Estimates, from a fitted model

Columns: ML-estimated temperature of fusion [K]; ML-estimated volume per atom [Å³ per atom]; ML-estimated tensile modulus [gigapascals]; ML-estimated total thermal conductivity [W/(m K)]
Mn3Te6As2 = 903 27.3 38.1 1.4
Al2Ni3Se2 = 1173 15.01 102 10
EuAs2O4 = 1018 16.52 53 2.3
WF5 = 501 14.51 32.7 2.2
In2BaGeS6 (R3) = 1275 24.8 50.1 0.8
GeO (germanium monoxide) = 1023 15.04 74 6.4
Rb0.25Cs0.75O1.87 = 700 23.8 16.9 0.79
NaH2C = 479 11.54 25.3 3.8
Rh8V9Tm26 (P4/mbm) = 1223 22.9 70 1.3
SrP3 = 1315 22.2 67 2.3
O5P7Pd9 = 1081 14.37 99 8
Na2S3 (sodium trisulfide) (Cmc21) = 616 22.3 30.4 1.6
CsO3 (cesium ozonide) = 573 21.4 16.8 0.8
TeBr4 = 451 35.4 14.6 0.54
MgRb2TeI6Br2 = 653 40.3 15.7 0.33
TbB2Pt3 = 1869 13.90 215 19
EuS2 = 1607 21.6 82 2.5
Al2MnB4 = 1657 8.97 341 21
Zn(ClO3)2 = 466 14.31 32.7 1.6
Ta6Si5 = 2574 15.27 324 16
CaRb2 = 465 70.5 4.03 28
Au4AgFeMn = 1184 16.36 112 23
BiBe2Cs3F10 = 865 18.35 32.1 0.68
TbNi3As2 = 1499 14.80 157 11
Rb1.83Cs0.17TeBr6 = 967 35.2 18.3 0.44
Ca2Ge2N2O11 = 1073 11.69 84 2.9
Rb3Se3P = 892 34.7 18.3 0.67
Rb6SrO4 = 1020 24.2 33.0 1.0
AuPt3MnGd = 1856 17.36 176 17
SiW2 = 2520 14.29 351 15
SmYO3 = 2478 14.46 186 2.5
BaB2 (barium diboride) = 1852 18.37 111 15